BaPtS3O11 (P3m1) | ML-r²SCAN | maximum phonon wavenumber 1322 cm-1
Al2 La3 Mg10 Rh5 (P2/m, monoclinic) | ML-r²SCAN | maximum phonon wavenumber 341 cm-1
Ac7 Bi16 La1 Li21 Sn3 (P2<sub>1</sub>/m, monoclinic) | ML-r²SCAN | maximum phonon wavenumber 354 cm-1
Be3 Mg1 Se4 (P-43m, cubic) | ML-r²SCAN | maximum phonon wavenumber 544 cm-1
Ge2 Li6 S1 Te6 (Pbcn, orthorhombic) | ML-r2SCAN+rVV10 | maximum phonon wavenumber 409 cm-1
CoSi3P3 (Cm) | ML-r²SCAN | maximum phonon wavenumber 538 cm-1
As1 Gd1 O4 (P2/c, monoclinic) | ML-r²SCAN | maximum phonon wavenumber 885 cm-1
Al4 S14 Si1 Sn1 Sr4 (P-6m2, hexagonal) | ML-r²SCAN | maximum phonon wavenumber 576 cm-1
Mg1 Ni1 O8 S2 (C2/m, monoclinic) | ML-r2SCAN+U | maximum phonon wavenumber 1315 cm-1
Ca2 Co1 Ni1 O12 Si4 (C2, monoclinic) | ML-r2SCAN+U | maximum phonon wavenumber 1123 cm-1
B1 H4 Li1 O4 (Pbam, orthorhombic) | ML-r2SCAN+rVV10 | maximum phonon wavenumber 3768 cm-1
GaAlGeO5 (Pnnm) | ML-r²SCAN | maximum phonon wavenumber 965 cm-1
Fe1 Ge1 O6 Sb1 (P4<sub>2</sub>nm, tetragonal) | ML-r2SCAN+U | maximum phonon wavenumber 791 cm-1
Cl6 Na1 Rb2 Tb1 (Fm-3m, cubic) | ML-r2SCAN+rVV10 | maximum phonon wavenumber 329 cm-1
NiMgO3 (R-3) | ML-r2SCAN+U | maximum phonon wavenumber 723 cm-1
Ca4 Cu1 F10 (P-1, triclinic) | ML-r2SCAN+U | maximum phonon wavenumber 532 cm-1
Al1 Cu1 F6 Rb1 (Pnma, orthorhombic) | ML-r²SCAN | maximum phonon wavenumber 714 cm-1
CaBe2Ge2-type LaIr<sub>2</sub>Si<sub>2</sub> | ML-r²SCAN | maximum phonon wavenumber 401 cm-1
Ag2 Cd1 Cu2 Ge1 Se5 (C2/c, monoclinic) | ML-r2SCAN+rVV10 | maximum phonon wavenumber 277 cm-1
Ge4 Se3 Te1 (R3m, rhombohedral) | ML-r²SCAN | maximum phonon wavenumber 200 cm-1
Fe1 O3 Rb3 (C2/m, monoclinic) | ML-r2SCAN+U | maximum phonon wavenumber 662 cm-1
AlGaGe2As4 (P1) | ML-r2SCAN+rVV10 | maximum phonon wavenumber 382 cm-1
As1 F1 Mg1 Sr1 (P4/nmm, tetragonal) | ML-r²SCAN | maximum phonon wavenumber 391 cm-1
Ca5 P4 V1 (P3m1, trigonal) | ML-r²SCAN | maximum phonon wavenumber 365 cm-1
P2 V1 (Pa-3, cubic) | ML-r²SCAN | maximum phonon wavenumber 458 cm-1
Ba2 Ge1 S2 Se2 (P2<sub>1</sub>/m, monoclinic) | ML-r2SCAN+rVV10 | maximum phonon wavenumber 405 cm-1
Cs2IrBr4Cl2 (C2/m) | ML-r2SCAN+rVV10 | maximum phonon wavenumber 314 cm-1
C<sub>6</sub>H<sub>12</sub>MnP<sub>8</sub>O<sub>4</sub> (P-1, triclinic) | ML-r2SCAN+rVV10 | maximum phonon wavenumber 2893 cm-1
As1 O9 P1 Ti2 (P2/c, monoclinic) | ML-r²SCAN | maximum phonon wavenumber 1186 cm-1
Br4 I2 K2 Pd1 (I4/mmm, tetragonal) | ML-r2SCAN+rVV10 | maximum phonon wavenumber 273 cm-1
Ni2 O5 Y2 (P2<sub>1</sub>, monoclinic) | ML-r²SCAN | maximum phonon wavenumber 667 cm-1
KEuBr3 (Pnma) | ML-r2SCAN+rVV10 | maximum phonon wavenumber 170 cm-1